These calculated values have been blurred a little, so none is exact.

Approximate r2SCAN | Tl replacing Ge or Si at the interface between Ge and the Si(110) substrate (1.59×10¹⁴/cm²) | interface segregation energy E_seg with respect to bulk Si | -0.26 eV
This section concerns the Cl interstitial at the interface between Si0.5Ge0.5 and the Ge(001) substrate (1.55×10¹⁴/cm²) (remark: the alloy is an ordered stand-in), whose interface segregation energy E_seg with respect to bulk Ge in approximate HSE06 is -0.2 eV.
In the approximate r2SCAN description of B_Al or B_Ga at the Al0.25Ga0.75N/GaN(0001) interface (2.85×10¹⁴/cm²), the segregation energy from bulk Al0.25Ga0.75N is 0.08 eV.
As for Tl in place of Ge or Si at the interface of Si0.5Ge0.5 on Si(001) (1.69×10¹⁴ per cm²) (remark: the alloy is an ordered stand-in), the segregation energy from bulk Si0.5Ge0.5 with approximate HSE06 comes out at 0.1 eV.
Here the segregation energy from bulk Al0.25Ga0.75As for In in place of Al or Ga at the interface of Al0.25Ga0.75As on GaAs(001) (1.56×10¹⁴ per cm²) is given by approximate HSE06 as 0.01 eV.
At the approximate HSE06 level, the segregation energy from bulk In0.25Ga0.75As for In0.25Ga0.75As on GaAs(001) with F incorporated interstitially at the interface (1.56×10¹⁴/cm²) is about 0.05 eV.
As for Ge_Al or Ge_Ga at the Al0.25Ga0.75N/GaN(0001) interface (0.95×10¹⁴/cm²), the segregation energy from bulk GaN with approximate r2SCAN comes out at about 0.04 eV.
Q: What is the approximate HSE06 segregation energy from bulk Si0.5Ge0.5 for the Na interstitial at the interface between Si0.5Ge0.5 and the Si(001) substrate (1.69×10¹⁴/cm²) (remark: the alloy is an ordered stand-in)? A: 0.0 eV.
For Cd replacing Ga at the interface between InAs and the GaSb(001) substrate (1.33×10¹⁴/cm²), we find the approximate r2SCAN segregation energy from bulk GaSb to be about 0.04 eV.
In this work, the segregation energy from bulk GaAs for Bi replacing As at the interface between In0.25Ga0.75As and the GaAs(001) substrate (1.56×10¹⁴/cm²) at the approximate HSE06 level is 0.00 eV.
For the interface segregation energy E_seg with respect to bulk Si for O_i at the Ge/Si(001) heterointerface (0.84×10¹⁴/cm²) (remark: a nearly equal site gives another shift), the approximate r2SCAN value is -0.04 eV.
Approximate HSE06 predicts the segregation energy from bulk Si0.5Ge0.5 for substitutional Sb on Ge or Si sites at the Si0.5Ge0.5/Si(111) interface (1.95×10¹⁴/cm²) (remark: the alloy is an ordered stand-in) to be about -0.1 eV.
For reference, the approximate HSE06 interface segregation energy E_seg with respect to bulk Si for Tl in place of Ge or Si at the interface of Ge on Si(001) (1.69×10¹⁴ per cm²) is -0.59 eV.
[approximate r2SCAN] The segregation energy from bulk GaAs for Te replacing As at the interface between AlAs and the GaAs(001) substrate (0.78×10¹⁴/cm²) is 0.0 eV.
